# Estimates from a network trained on simulations for possibly hypothetical materials

With ML-r2SCAN+rVV10 with HSE06 band edges, we obtain for Fm-3m Cu(111) on Pnma SrCO3(001) (remark: this method failed a lab check) an n-type barrier height of 3.37 eV.